# A fitted model's guesses (not simulated directly)

We ran ML-HSE06 on Fe2 Pd1 Te6 Zn1 (space group R3) and found that its estimated E_gap is 0.00 eV.